Machine-learning estimates, not calculations

| crystal | system | theory | result |
|---|---|---|---|
| monoclinic HfO2 | Be_Hf-V_Hf complex | estimated HSE06 | binding energy of the neutral pair 1.62 eV |
| 4H-SiC | substitutional Sc on the C sublattice next to Ti in place of one Si atom | ML-estimated HSE06 | binding energy (positive if they attract) (Sc_C(+2) + Ti_Si(0) → Sc_C–Ti_Si(+2)) 0.93 eV |
| α-quartz SiO2 | Ag at a Si site paired with a Sn_Si substitution | ML-predicted HSE06 | binding energy (positive if they attract) (Fermi level at the valence band's top) 0.39 eV |
| wurtzite GaN | O_N substitution paired with substitutional yttrium on the gallium sublattice | ML-predicted HSE06 | binding energy (positive if they attract) (Fermi level at the valence band's top) 0.45 eV |